Predictions of a model fitted to DFT for real and hypothetical materials (not simulated directly):

With ML-DFT-r2SCAN, we obtain for Ti3NbGa4Sb2Te2 (P4mm, no. 99) a bulk modulus of 97 GPa.
Calculations on Rh2Fe2HgSi (P4mm) with ML-DFT-r2SCAN yield a formation energy of -0.3 eV per atom.
Calculations on V_Ir⁰ in ErIrSi2 (Cmcm, no. 63) (Ir-rich) with ML-DFT-r2SCAN yield a formation energy of 3.0 eV.
With ML-r2SCAN+U, we obtain for Ca3Ni2PtO6 (C2/m, no. 12) a predicted band gap of 2.0 eV.
With ML-r2SCAN+U, we obtain for the (110) surface of CaMgCo4O8 (Imma, no. 74) (from the bulk band edges) an ionization potential of 5.0 eV.
With ML-r2SCANh, we obtain for CaAg2SiSe4 (I222, no. 23) a predicted band gap of 0.9 eV.
With ML-r2SCAN+rVV10 with HSE06 band edges, we obtain for V_Ga in Ga6Si2Hg3Pb4Se6 (R-3m, no. 166) (in the growth that favours it most) (remark: further charges may be stable) a formation energy with Fermi level in mid gap of 1.5 eV.
Calculations on amorphous (SiO2)0.675(Y2O3)0.166(Al2O3)0.159 with ML-DFT-r2SCAN (remark: a learned potential made the glass) yield a predicted gap with tail states of 4.6 eV.